Compound & Space group & Method & Unscreened Drude plasma frequency ħω_p [eV] \\
\hline
Cu4NiSr & Cmcm, no. 63 & ML-r2SCAN & 4.15 \\